Approximate values: calculated results with some random noise added.

Approximate HSE06 E_m (3D) for migration of the Mg interstitial in zinc-blende ZnS (q=+2): 0.90 eV.
The short answer is that the approximate HSE06 E_m (3D) for vacancy-assisted diffusion of substitutional N on S sites in zinc-blende ZnS (q=+1) is about 3.3 eV.
The approximate HSE06 data give the barrier to migration along the (0 0 1) plane for Mg migration by the interstitial mechanism in ZnO (P63mc, wurtzite, charge +2) as about 0.53 eV.
The approximate r2SCAN result for the E_m (3D) of migration of the C interstitial in zinc-blende ZnSe (q=+2) is 0.73 eV.
System: vacancy-assisted diffusion of substitutional Sb on Si sites in 3C-SiC (q=0, unpaired electrons: 1); functional: approximate HSE06; E_m (3D): 5.28 eV.
The value we adopt for the approximate HSE06 E_m along [0 0 1] of migration of the Sn interstitial in β-Ga2O3 (q=+4) (remark: r2SCAN's barrier changed by +0.36 eV from the smaller supercell to the larger, so it may not be converged in the cell's size; In r2SCAN a form with the displaced host atom further from the guest, or the host further rearranged, lies up to 0.5 eV below the lowest compact form) is about 1.1 eV.
Turning to migration of the Cu interstitial in tetragonal SrTiO3 (q=+2, unpaired electrons: 1), the approximate HSE06 E_m (3D) amounts to 2.07 eV.
For migration of the Pt interstitial in 4H-SiC (q=0), the barrier to migration along the (0 0 1) plane at the approximate HSE06 level of theory is about 0.9 eV.
Within approximate HSE06, the barrier to migration along the (0 0 1) plane for migration of the Be interstitial in bulk 2H-WSe2 (q=+2) comes to 0.90 eV.
The predicted E_m (3D) for migration of the As interstitial in garnet Y3Al5O12 (q=-1) (remark: In r2SCAN a form with the displaced host atom further from the guest, or the host further rearranged, lies up to 0.4 eV below the lowest compact form; The lowest form's or the saddle's largest moves, in the smaller cell and then in HSE06, add up to over 0.8 Å, so HSE06's value is less sure), using approximate HSE06, is about 0.7 eV.
With approximate r2SCAN, the E_m (3D) for vacancy-assisted diffusion of substitutional Cl on O sites in rhombohedral LaAlO3 (q=+3) (remark: The guest and the vacancy have formal charges of one sign, so they may repel, and be kept together only by the definition) is about 0.38 eV.
Note on migration of the Cl interstitial in cuprite Cu2O (q=-1) (remark: The lowest form's or the saddle's largest moves, in the smaller cell and then in HSE06, add up to over 0.8 Å, so HSE06's value is less sure): E_m (3D) with approximate r2SCAN is about 0.28 eV.
